Note: every value here is a machine-learned estimate of the named method's result; none was calculated or measured. Some random noise has been added.

Turning to a complex of one Hf atom in an interstitial position and one W atom in place of a host N atom at nearest-neighbour separation in Si2N2O (Cmc21), the ML-predicted HSE06 association energy (energy released on pairing, with all species neutral) amounts to 4.2 eV.
The ML-predicted HSE06 result for the association energy (energy released on pairing, with all species neutral) of Cu at an interstitial site with Ga on the Ge sublattice as its nearest neighbour in germanium is 1.30 eV.
The predicted work of separation for Au(111) on Pd-ended PdCoO2(0001) (delafossite structure) with O at an areal density of 8.3 nm^-2 trapped beneath the film (remark: not checked against measurements), using ML-predicted r2SCAN, is about 0.6 J/m².
For the Zn(0001)/Li2O(110) (antifluorite structure) boundary decorated with F at 1/3 monolayer coverage (remark: this method failed a lab check: a work of adhesion's change between two substrates), the film-substrate work of separation (including relaxation, with the impurity remaining on the surface where it is more stable) at the ML-predicted r2SCAN+rVV10 level of theory is 1.43 J/m2.
The ML-predicted HSE06 functional places the pair stabilization energy (energy saved by combining two neutral defects into a neutral complex) for a single Zr atom replacing Si and the Zn_Ge substitutional defect side by side in SiGe at 1.2 eV.
With the ML-predicted r2SCAN functional, the segregation energy (dopant energy at the best interface site minus that inside the semiconductor) for C occupying one Si site at an interface site in the ScGa2/Si(001) stack (remark: an idealized interface) works out to -0.85 eV.
As for F at an interstitial site sitting between the Mo (bcc) film and the Si(110) surface (remark: an idealized interface), the segregation energy with ML-predicted r2SCAN comes out at -1.6 eV.
The entry for In0.5Ga0.5As, with In and Ga in alternate (001) planes (the real alloy is mostly random) with N occupying one As site sitting right next to an extra Ru atom between lattice sites records the ML-predicted HSE06 neutral-pair binding energy as about 1.0 eV.
With exchange and correlation described by ML-predicted HSE06, the pair binding energy for an adsorbed Mn atom immediately neighbouring an extra Li atom on the monolayer in monolayer MoSe2 (remark: all defects neutral) is 1.0 eV.
Modelling the dopant-decorated vacancy AlIn3V in Si (remark: all defects neutral) with ML-predicted HSE06, one finds that the cumulative binding energy is 6.3 eV.
